ML-G0W0 with spin-orbit coupling predicts that CsHgAlSe3 in P-1 has an estimated band gap of 3.18 eV.
ML-r2SCAN+rVV10 with HSE06 band edges predicts that the calcium molybdate (001)–calcium (111) interface has an electron barrier of 0.38 eV.
ML-r2SCAN with HSE06 band edges gives the Y₅Si₃/Ga₂AsSb (001) contact (remark: this method failed a lab check) an electron barrier of -0.13 eV.
ML-r2SCAN predicts that MgGaCoAg4GeS8 in Pc has a mean electron effective mass of 4.1 electron masses.